Within ML-r²SCAN+rVV10, SrTiO3(100) [Pm-3m] covered by GaN(11-20) [P63mc] is found to have a minimum interfacial distance of 1.92 Å.